Machine-learning estimates for known or invented materials:

We ran ML-r2SCAN with HSE06's shift on a-SnAsSe (atomic ratio Sn:As:Se = 35:16:49) (remark: a learned potential made the glass; this method failed a lab check) and found that its predicted Tauc gap is 0.9 eV.

When a two-layer VI$_2$ slab is calculated with ML-r2SCAN+rVV10 (remark: this method failed a lab check), the work of separation is 0.21 J/m².

When Al8 Cu1 Ir2 Ni1 Y4 (space group I-4, no. 82) is calculated with ML-r2SCAN, the bulk modulus is 103 GPa.

When an amorphous Ta$_{0.8}$Zr$_{0.2}$O$_{2.4}$/4H-SiC stack is calculated with ML-r2SCAN with hybrid band edges (remark: a learned potential made the glass; this method failed a lab check), the electron barrier is 0.3 eV.

When the In$_{0.9375}$Al$_{0.0625}$As$_{0.875}$Sb$_{0.125}$/In$_{0.8125}$Al$_{0.1875}$As$_{0.6875}$Sb$_{0.3125}$ heterojunction on Ge(110) is calculated with ML-HSE06 + SOC (remark: this method failed a lab check), the electron barrier from the first layer into the second is 0.2 eV.

We ran ML-r2SCAN on the (112) facet of Al2 Cr6 N1 (space group P4/mmm, no. 123) and found that its work function is 4.6 eV.

We ran ML-r2SCAN with HSE06 band edges on As on the S site in B2 S4 Sr1 (space group P2$_1$/c, no. 14) (in the growth that favours it most) (remark: further charges may be stable) and found that its formation energy with Fermi level in mid gap is 1.1 eV.

We ran ML-r2SCAN on the LaSe/Si(001) contact and found that its interface energy is 0.9 J/m².

We ran ML-r2SCAN on Mn1 Rh2 Si1 (space group P4/mmm, no. 123) and found that its bulk modulus is 213 GPa.

When Li3 S4 Ta1 (space group P-43m, no. 215) (at 300 K) is calculated with ML-r2SCAN+rVV10, the isotopically pure lattice thermal conductivity is 2.3 W/(m K).

We ran ML-r2SCAN+rVV10 on As2 Ba9 Nb6 O21 (space group P2$_1$2$_1$2$_1$, no. 19) and found that its predicted band gap is 1.8 eV.

We ran ML-r2SCAN+rVV10 with HSE06 band edges on NdOBr(001) on a GaSb(100) substrate, coincidence cell 2 (remark: 4f levels left out) and found that its valence offset (film less substrate) is -3.5 eV.

When K2 Li1 Rb1 Sn4 (space group Cmcm, no. 63) is calculated with ML-r2SCAN, the mean electron effective mass is 0.4 m_e.

When amorphous Se52Mg28Ga15Zn5 oxide is calculated with ML-r2SCAN (remark: a learned potential made the glass), the static dielectric constant is 9.

We ran ML-r2SCAN+rVV10 on a film of Ni$_3$S$_2$(01-12) on monoclinic Ga$_2$O$_3$(100) (remark: this method failed a lab check) and found that its work of separation is 0.8 J/m².

We ran ML-r2SCAN on amorphous SiO2/HfO2 with an oxide layer of 50% V and 50% Mo (remark: a learned potential made the glass; this method failed a lab check; the HfO2 is largely crystalline) and found that its threshold shift is -0.24 V.